Rough figures, taken from calculations and perturbed at random.

If approximate hybrid DFT (HSE06) is used for Hf on Al's site next to Zn on Al's site in wurtzite AlN (P63mc), the resulting binding energy (positive if they attract) (Hf_Al(+1) + Zn_Al(0) → Hf_Al–Zn_Al(+1)) is -0.02 eV.
For a system consisting of Li on Ga's site next to interstitial Li in β-Ga2O3 (C2/m), the approximate hybrid DFT (HSE06) binding energy (positive if they attract) (between neutral defects) is 4.48 eV.
For reference, the approximate DFT (r2SCAN) transition level above valence band (+4/0) for a N-on-O substitution in argutite (GeO$_2$) (remark: the host may rearrange around N_O(+4)) is -0.27 eV.
Applied to WSe2 on antimonene (remark: this method failed a lab check: barrier for holes), approximate r²SCAN+rVV10 with HSE06 band edges gives the hole barrier from the lower sheet into the upper as about 0.2 eV.
Applied to Se replacing As or P at the interface of In$_{0.5}$Ga$_{0.5}$As grown on InP(001) (1.43×10¹⁴/cm²), approximate DFT (r2SCAN) gives the segregation energy (from the interior of InP) as -0.06 eV.
Applied to the tetragonal BaO$_2$ (001)/cubic PbTiO$_3$ (100) interface, approximate r²SCAN+rVV10 with HSE06 band edges gives the conduction offset (film less substrate) as about 1.49 eV.
Here the lowest energy found relative to the nearest pair (charge -1, 3.89 Å apart) for a B-on-Si substitution complexed with a Hf-on-Si substitution in beta-Si$_3$N$_4$ is given by approximate DFT (r2SCAN) as about 0.2 eV.
We report the approximate r²SCAN+rVV10 with HSE06 band edges conduction offset (film less substrate) for the hexagonal CaAgP (10$\bar{1}$0)/trigonal SnS$_2$ (0001) interface as 0.1 eV.
Using approximate DFT (r2SCAN), we find that the lowest energy found relative to the nearest pair (charge -3, 4.43 Å apart) for a C-on-O substitution complexed with a La-on-Hf substitution in HfZrO$_4$ (No. 7, atomically ordered alloy) is about -0.57 eV.
The approximate hybrid DFT (HSE06) value of the binding energy (positive if they attract) (Fermi level at mid-gap) for a S-on-O substitution complexed with a Hf-site vacancy in baddeleyite-type HfO$_2$ (remark: S_O–v_Hf(0) can rearrange into a lower defect; S_O–v_Hf can rearrange into a lower defect; v_Hf(-4) may not be converged) is 3.50 eV.
For the Cu Σ17(530) GB with S substituting for Cu at the small-volume site, the segregation energy per defect at the approximate DFT (r2SCAN) level of theory is about -1.43 eV.
In this work, the metastable transition level below conduction band (+1/0) for substitutional Au complexed with a native Si interstitial in diamond cubic Si (remark: Au_Si–Si_i(+1) has rearranged away from the named sites; Au_Si–Si_i(0) has rearranged away from the named sites) at the approximate hybrid DFT (HSE06) level is -0.31 eV.
Density functional theory with approximate DFT (r2SCAN) puts the metastable transition level above valence band (+5/+4) for a F-on-O substitution complexed with a N-on-O substitution in m-HfO$_2$ at 0.09 eV.
